1. trigonal Pt₂Sr₃H₁₂ [P3̄m1, #164]: ML-r2SCAN with spin–orbit coupling r2SCAN gap with the coupling 1.89 eV
2. monoclinic BeRb₂Si₄O₁₀ [P2₁/c, #14]: ML-r2SCAN with spin–orbit coupling r2SCAN gap with the coupling 5.55 eV
3. monoclinic InRbI₄ [P2₁/c, #14]: ML-r2SCAN with spin–orbit coupling r2SCAN gap with the coupling 2.54 eV
4. monoclinic Ge₈H₁₂Br₂ [C2/c, #15]: ML-r2SCAN with spin–orbit coupling r2SCAN gap with the coupling 2.55 eV
5. Cs7NaPb8 [Pa-3]: ML-r2SCAN with spin–orbit coupling r2SCAN gap with the coupling 0.91 eV
6. orthorhombic Mg₂CaSrH₈ [Pnma, #62]: ML-r2SCAN with spin–orbit coupling r2SCAN gap with the coupling 3.57 eV
7. monoclinic NaCO₅As [P2₁/c, #14]: ML-r2SCAN with spin–orbit coupling r2SCAN gap with the coupling 4.04 eV
8. orthorhombic Rb₃Cl₇ [Pna2₁, #33]: ML-r2SCAN with spin–orbit coupling r2SCAN gap with the coupling 2.77 eV
9. monoclinic Ga₂SrAs₂ [P2₁/c, #14]: ML-r2SCAN with spin–orbit coupling r2SCAN gap with the coupling 1.33 eV
10. TlSbF4 [P21/c]: ML-r2SCAN with spin–orbit coupling r2SCAN gap with the coupling 4.26 eV
11. tetragonal SnNaCsCl₄ [I4mm, #107]: ML-r2SCAN with spin–orbit coupling r2SCAN gap with the coupling 1.67 eV
12. La2Ca3Bi4 [P21/c]: ML-r2SCAN with spin–orbit coupling r2SCAN gap with the coupling 0.15 eV
13. monoclinic lanthanum iodide [C2/m, #12]: ML-r2SCAN with spin–orbit coupling r2SCAN gap with the coupling 2.62 eV
14. monoclinic K₃Sb₂Br₉ [P2₁/c, #14]: ML-r2SCAN with spin–orbit coupling r2SCAN gap with the coupling 2.33 eV
15. orthorhombic SnTeO₄ [Cmcm, #63]: ML-r2SCAN with spin–orbit coupling r2SCAN gap with the coupling 2.15 eV
16. rhombohedral AuNi₂Y₃S₃O₇ [R3̄, #148]: ML-r2SCAN with spin–orbit coupling r2SCAN gap with the coupling 1.03 eV
17. triclinic C₁₁H₁₅N₃O₃S [P1̄, #2]: ML-r2SCAN with spin–orbit coupling r2SCAN gap with the coupling 3.02 eV
18. orthorhombic Sc₂Li₄O₅ [Cmmm, #65]: ML-r2SCAN with spin–orbit coupling r2SCAN gap with the coupling 4.20 eV
19. rhombohedral Na₆PoO₆ [R3̄, #148]: ML-r2SCAN with spin–orbit coupling r2SCAN gap with the coupling 1.77 eV
20. Sb4Te3S3 [R3m]: ML-r2SCAN with spin–orbit coupling r2SCAN gap with the coupling 0.27 eV
21. orthorhombic Sr₃B₂N₄ [Pnnm, #58]: ML-r2SCAN with spin–orbit coupling r2SCAN gap with the coupling 2.68 eV
22. monoclinic Si₁₂H₁₂O₂ [P2₁/c, #14]: ML-r2SCAN with spin–orbit coupling r2SCAN gap with the coupling 2.50 eV
23. C16F14N2OS2 [C2]: ML-r2SCAN with spin–orbit coupling r2SCAN gap with the coupling 2.43 eV
24. orthorhombic NbUCsO₆ [Imma, #74]: ML-r2SCAN with spin–orbit coupling r2SCAN gap with the coupling 1.71 eV
25. orthorhombic AuLaBaSe₂Te [Cmcm, #63]: ML-r2SCAN with spin–orbit coupling r2SCAN gap with the coupling 1.39 eV
26. monoclinic ZrBa₃S₃O₁₄ [Cm, #8]: ML-r2SCAN with spin–orbit coupling r2SCAN gap with the coupling 4.71 eV
27. Mn11Ge4O18Y [I4/mmm]: ML-r2SCAN with spin–orbit coupling r2SCAN gap with the coupling 1.09 eV
28. orthorhombic Pt₄PdS₅ [Cccm, #66]: ML-r2SCAN with spin–orbit coupling r2SCAN gap with the coupling 0.49 eV
29. monoclinic Hf₂LaNa₃As₂O₁₂ [C2/c, #15]: ML-r2SCAN with spin–orbit coupling r2SCAN gap with the coupling 3.97 eV
30. triclinic C₁₀H₁₂Se₃ [P1̄, #2]: ML-r2SCAN with spin–orbit coupling r2SCAN gap with the coupling 2.26 eV
31. rhombohedral AuVTa₉La₃O₃₀ [R3m, #160]: ML-r2SCAN with spin–orbit coupling r2SCAN gap with the coupling 1.59 eV
32. orthorhombic NbCaO₂P [Pmc2₁, #26]: ML-r2SCAN with spin–orbit coupling r2SCAN gap with the coupling 0.82 eV